Estimates only: a machine-learned model predicted what each named method would give, and no value below is a calculation or measurement. Some random noise has been added.

Note on the Zn-on-Ge substitution where Bi meets Ge(111) (remark: an idealized interface): dopant segregation energy (positive if the dopant prefers the semiconductor interior to every interface site) with estimated r2SCAN is about -0.7 eV.
According to estimated HSE06, the defect binding energy (pair and separate parts all uncharged, positive means bound) for P at a site normally held by Ge in the first coordination shell of the Ba-on-Ge substitution in SiGe (F-43m) equals 1.4 eV.
This section concerns the vacancy-centred P2V cluster in germanium, whose cluster binding energy (isolated neutral vacancy and dopants minus the neutral cluster) in estimated HSE06 is 3.00 eV.
With the estimated HSE06 functional, the neutral-pair binding energy for one Ti atom in place of a host Ga atom and Br substituting for As on neighbouring sites in GaAs works out to 0.7 eV.
The estimated r2SCAN data give the relaxed separation energy per unit area for Pd(111) in contact with SnO2(110) (rutile structure) across an interface containing 7.8e14 Cl atoms per square centimetre (remark: not checked against measurements) as 0.1 J/m2.
When a single Ga atom replacing Si at the interface of Lu on SiGe(001) (remark: an idealized interface) is treated with estimated r2SCAN, the solute segregation energy (energy with the dopant at its preferred interface site less that with it in the semiconductor) is -0.2 eV.
System: an extra Li atom between lattice sites at the Ru (hcp)/SiGe(110) interface (remark: an idealized interface); functional: estimated r2SCAN; solute segregation energy (energy with the dopant at its preferred interface site less that with it in the semiconductor): -1.16 eV.
In estimated r2SCAN+rVV10, the work of separation associated with Pt(111) on tetragonal zirconia-type ZrO2(001) with Si at 7.7 atoms per nm² trapped beneath the film (remark: this method failed a lab check: a work of adhesion's change between two substrates) is about 1.5 J/m².
In estimated HSE06, the defect-pair binding energy associated with a pair of adjacent defects in SiGe (F-43m) comprising Pt at an interstitial site and one Cd atom in place of a host Ge atom (remark: all defects neutral) is 1.87 eV.
In the estimated HSE06 description of Si (Fd-3m) with a single Sc interstitial sitting right next to substitutional Zr on the Si site (remark: all defects neutral), the pair binding energy is 0.9 eV.
We consider SiGe with Ag occupying one Ge site sitting right next to an interstitial F atom, for which the estimated HSE06 pairing energy (isolated neutral defects minus neutral pair, positive if bound) is about 1.3 eV.
For the first-neighbour pair formed by Ba on a host lattice site and the H interstitial in Ge, we find the estimated HSE06 pairing energy (isolated neutral defects minus neutral pair, positive if bound) to be 2.2 eV.
